# Learned estimates of DFT results for known or invented materials (not first-principles results)

With ML-r2SCAN, we obtain for the (10$\bar{1}$2) surface of K$_{3}$O$_{6}$Sb$_{2}$Sm in P$\bar{3}$m1, no. 164 an E$_{surf}$ of 0.6 J m-2.
With ML-r2SCAN, we obtain for the AuCu$_{3}$/F-terminated diamond(110) contact a specific interfacial energy of -3.6 J m-2.
Calculations on a neutral O vacancy in MgGa2O2 in C2/m (O-rich) with ML-r2SCAN yield a ΔE$_{f}$ of 5.0 eV.
Calculations on the a-HfO$_{2}$–Au$_{3}$Ru interface, with 2 O/nm² at the interface with ML-r2SCAN (remark: a learned potential made the glass; this method failed a lab check) yield an eWF of 5.5 eV.
Calculations on Ba$_{3}$Cu$_{4}$S$_{12}$Sn$_{3}$SrTi in Cmcm, no. 63 with ML-HSE06+D3 yield an ε(0) of 29.
With ML-r2SCAN+rVV10, we obtain for bilayer CuC6N6H4O2 (remark: this method failed a lab check) an interfacial work of separation of 0.26 J m-2.
Calculations on ML GeS on a Mo(110) electrode with ML-r2SCAN+rVV10 with HSE06 band edges (remark: this method failed a lab check) yield a φ$_{Bn}$ of 1.0 eV.
Calculations on the (111) surface of Ca2NiSO6 in Fm-3m (from the bulk band edges) with ML-r2SCAN+U yield an ionisation energy of 5.0 eV.